Estimates, from a fitted model

ML-estimated melting temperature [K]
CaFe4O7 1700
Ga₄C (R3̄m, rhombohedral) 800
Ag₁₂As₄S₁₃ 760
ClF (chlorine monofluoride) 180
Rb₀.₉Cs₀.₁Cl 930
CaOAu 1600
Rb₂MgO₂ 1200
Zr₈CoIn₃ 1600
Y₃AlO₆ 2400
LuAgCl₄ 830
Ge₀.₉₁Cu₀.₀₉ 650
CsSn₂F₅ 670
Li₈HfO₆ 1600
ZnH 580
Eu10Mn2Fe2Sn7 1300
LiSb 800
LaCu₃.₄Pd₀.₆ 1200
La₂S₀.₉₂N₀.₀₈O₂ 2200
HoPr 1300
Si6Cl10S7 410
BaMg 910
Pd₁₁Re₄ 1800
K₃LaI₆ 830
RbLiS₃Hg₂ 920
GeNiZr 1900
MgNi₂O₄ 1800
B₂Ni 1700
Cs₃LaFeH₃O₆ 970
CuCr(FSe₃)₂ 760
Ir₃In₅ (P4̄n2, tetragonal) 1500
Ge₀.₆Sn₀.₄S 900
TlHoS₂ (R3̄m, rhombohedral) 1600